Bi(0001) on YTaO4(−111) (M′-fergusonite structure) by ML-r2SCAN+rVV10 (remark: this method failed a lab check) -> work of separation 0.33 J/m²
Ga2AsP–a-Gd0.6La0.4O1.5 interface by ML-r2SCAN with hybrid band edges (remark: a learned potential made the glass; this method failed a lab check) -> electron barrier 1.42 eV
NaCaSiO3(OH) (P21), F on O's site, in the growth that favours it most by ML-r2SCAN with HSE06 band edges (remark: further charges may be stable) -> formation energy with Fermi level in mid gap 1.57 eV
amorphous Ti0.7Sn0.3O2 on 4H-SiC by ML-r2SCAN with hybrid band edges (remark: a learned potential made the glass; this method failed a lab check) -> electron barrier -0.36 eV
Ca2N2Se (P-1) by ML-r2SCAN+rVV10 -> hole mass 1.94 m_e
Cd2Al(PO4)2·4H2O(102) (#14), from the bulk band edges by ML-DFT-HSE06 -> ionization energy 7.69 eV
amorphous Al-Si-La-O (cation ratio Al:Si:La = 48:45:7) by an ML model of a learned potential -> density 2.82 g/cm³
Bi2Ir2O7(100)/LuN(100) contact by ML-r2SCAN+rVV10 with HSE06 band edges (remark: this method failed a lab check) -> electron barrier 0.45 eV
amorphous Ge53Zr47 oxide by ML-DFT-r2SCAN (remark: a learned potential made the glass) -> static dielectric constant 13.1
GaP–a-Ta0.9Pr0.1O2.4 interface by ML-r2SCAN with hybrid band edges (remark: a learned potential made the glass; this method failed a lab check; 4f levels left out) -> electron barrier 0.74 eV
amorphous (Nb2O5)0.587(ZrO2)0.413 by ML-DFT-r2SCAN (remark: a learned potential made the glass) -> static dielectric constant 23.2
AgIn5S8 (P-42m), interstitial Ag by ML-DFT-HSE06 (remark: further charges may be stable) -> transition level above valence band (+1/0) 1.62 eV
crystalline W3Rh/a-ZrO2 by ML-DFT-r2SCAN (remark: a learned potential made the glass) -> unrelaxed work of separation 3.09 J/m²
amorphous SiO2/HfO2 with an oxide layer of Ti by ML-DFT-r2SCAN (remark: a learned potential made the glass; this method failed a lab check; the HfO2 is largely crystalline) -> threshold shift -0.090 V
Al (P63/mmc), dilute Ti solute by ML-DFT-r2SCAN -> heat of solution from its element -1.07 eV
SnO2 (#60), hydrogen interstitial defect by ML-DFT-HSE06 (remark: further charges may be stable) -> transition level above valence band (+1/0) 3.14 eV
amorphous (In2O3)0.325(HfO2)0.358(SnO2)0.318 by ML-r2SCAN with HSE06's shift (remark: a learned potential made the glass; this method failed a lab check) -> estimated Tauc gap 2.90 eV
CaSi2Bi12Te21 (#164), hydrogen interstitial defect by an ML model of the study of a defect (r2SCAN+rVV10, against HSE06's band edges) (remark: further charges may be stable) -> defect's formation energy in mid-gap, under the growth that favours it 1.23 eV
K2CdSb(SH)S3(210) (#2), from the bulk band edges by ML-DFT-HSE06 -> ionization energy 5.55 eV
MgGaC (C2/m) by ML-DFT-r2SCAN -> formation energy -0.03 eV per atom
TlVO3 (C2/c), interstitial O by ML-DFT-HSE06 (remark: further charges may be stable) -> transition level above valence band (+1/0) 0.84 eV
V5ScB5 (C2/m), (010) surface by ML-DFT-r2SCAN -> adsorption energy of H by r2SCAN -1.24 eV
LaZn3As3 (#164) by ML-DFT-r2SCAN (remark: without LO-TO splitting) -> highest zone-center phonon 221 cm⁻¹
CuNiTe2(112) (#115) by ML-r2SCAN+rVV10 -> surface energy 0.54 J/m²